Machine-learning estimates, not calculations

## rhombohedral LaAlO3, Ta on the Al site beside a Ge atom occupying an Al site
ML-HSE06 results
pair binding energy at total charge -1: 0.35 eV

## wurtzite AlN in P63mc, complex of the Li_i defect and the As-on-N substitution at nearest-neighbour separation
ML-estimated HSE06 results
remark: shallow levels aren't counted
+3/+2 ionization level above the VBM: 0.27 eV

## alpha-quartz GeO2, Hf on Ge's site next to Sc on Ge's site
ML-predicted HSE06 results
pair binding energy for a Fermi level at the conduction band's bottom: 0.05 eV

## monoclinic ZrO2, K at a Zr site paired with W in place of one Zr atom
ML-predicted HSE06 results
binding energy (positive if they attract) (between neutral defects): 4.78 eV

## 3C-SiC, substitutional Mg on the Si sublattice diffusing with a Si vacancy, q = -2
ML-r2SCAN results
activation energy for migration: 4.02 eV

## zinc-blende GaAs in F-43m, Cu at a site normally held by Ga as a nearest neighbour of substitutional Hf on the Ga site
ML-HSE06 results
neutral complex dissociation energy: 1.55 eV

## alpha-quartz SiO2 in P3221, copper interstitial beside boron replacing a silicon atom
ML-predicted HSE06 results
binding energy of the neutral pair: 6.24 eV

## silicon, first-neighbour pair formed by interstitial Cl and interstitial K
ML-HSE06 results
binding energy of the neutral pair: 0.57 eV